Surrogate-model predictions

1. monoclinic HfO2, complex of substitutional P on the O sublattice and Ta at a Hf site: estimated HSE06 (remark: shallow levels aren't counted) ε(+2/0) referenced to the valence band edge 2.17 eV